Properties predicted by machine learning for materials that may not exist (not first-principles results):

With ML-r²SCAN+rVV10, quasi-harmonic to first order, we obtain for Fe2TaAl in I4/mmm, #139 a mean linear thermal expansion at 300 K by r2SCAN of 6 10⁻⁶/K.
With ML-r²SCAN, quasi-harmonic to first order, we obtain for ZrAlGe in Cmcm, #63 a mean linear thermal expansion at 300 K by r2SCAN of 11 10⁻⁶/K.